Machine-learning estimates, not calculations

crystal, symmetry, case, theory, remark, result
monoclinic HfO₂, -, Hᵢ-Cd_Hf associate, estimated DFT-HSE06, -, pairing energy for Cd_Hf[2-] + Hᵢ[-] ⇌ (Cd_Hf–Hᵢ)[3-] (positive if bound) -0.19 eV
wurtzite GaN, P63mc, B on Ga's site next to Ni on Ga's site, ML-DFT-HSE06, -, pairing energy for neutral pair from neutral constituents (positive if bound) 0.18 eV
CaF₂, "Fm-3m, no. 225", "Siᵢ migration, fluorite-type, 4+ charge state", ML-estimated DFT-r2SCAN, -, migration barrier 2.33 eV
rutile SnO₂, -, Cuᵢ-Mg_Sn associate, ML-predicted DFT-HSE06, -, pairing energy for Mg_Sn[2-] + Cuᵢ[2+] ⇌ (Mg_Sn–Cuᵢ)[0] (positive if bound) 2.63 eV
sapphire (Al₂O₃), -, Coᵢ-Ga_Al associate, ML-DFT-HSE06, shallow levels aren't counted, (2-/3-) level relative to the valence band maximum 7.96 eV
cuprite (Cu₂O), -, Mo_Cu-F_O associate, estimated DFT-HSE06, -, pairing energy for neutral pair from neutral constituents (positive if bound) 1.4 eV
wurtzite AlN, P63mc, vacancy of Al next to interstitial N, ML-estimated DFT-HSE06, shallow levels aren't counted, (0/-) level relative to the valence band maximum 2.89 eV
m-ZrO₂, -, Oᵢ-N_O associate, ML-predicted DFT-HSE06, -, pairing energy for N_O[2+] + Oᵢ[0] ⇌ (N_O–Oᵢ)[2+] (positive if bound) 2.37 eV
beta-Ga₂O₃, "C2/m, no. 12", Re_Ga-Fe_Ga associate, ML-estimated DFT-HSE06, shallow levels aren't counted, (3+/2+) level relative to the valence band maximum 1.57 eV
ZnSe, -, "diffusion of the In_Zn-v_Zn complex, 1- charge state", ML-DFT-r2SCAN, -, migration barrier 1.54 eV
Ge, -, Sb_Ge-B_Ge associate, ML-predicted DFT-HSE06, -, pairing energy for B_Ge[-] + Sb_Ge[+] ⇌ (B_Ge–Sb_Ge)[0] (positive if bound) 0.34 eV
ZnGaInO₄, "P2/m, no. 10", "v_In-Te_O associate, an ordered alloy", surrogate DFT-HSE06, shallow levels aren't counted, (+/0) level relative to the valence band maximum 1.85 eV